Estimated by a model fitted to DFT

| formula | theory | remark | work of separation [J/m²] |
|---|---|---|---|
| film of Immm K₂PtS₂(001) on R3̄m B(011̄2) | ML-estimated r2SCAN+rVV10 | - | 0.3 |
| film of C2/m Ni₃Sn₄(201̄) on R3̄m RbSmO₂(101̄4) | ML-estimated r2SCAN+rVV10 | this method failed a lab check: work of separation | 0.9 |
| film of I4/m Hf₅Te₄(110) on F4̄3m GaN(110) | ML-estimated r2SCAN+rVV10 | this method failed a lab check: work of separation | 1.1 |
| film of P6/mmm ThNi₂(0001) on R3̄m Ti₅Al₂C₃(0001) | ML-estimated r2SCAN+rVV10 | - | 4.7 |